Estimated by a model fitted to DFT

Calculations on a PtIn2(111) [Fm-3m]/YMg(110) [Pm-3m] junction with surrogate r2SCAN+rVV10 yield an interfacial work of separation of 2 J/m2.
Calculations on a CaMg2As2(0001) [P-3m1]/boron nitride (0001) [P63/mmc] junction with surrogate r2SCAN+rVV10 yield an interfacial work of separation of 0.3 J/m2.
With surrogate r2SCAN+rVV10, we obtain for a hafnium monosilicide (210) [Pnma]/boron suboxide (01-12) [R-3m] junction (remark: this method failed a lab check: work of separation) an interfacial work of separation of 3.4 J/m2.
With surrogate r2SCAN+rVV10, we obtain for a SrN6(001) [Fddd]/lead sulfide (100) [Fm-3m] junction an interfacial work of separation of 0.3 J/m2.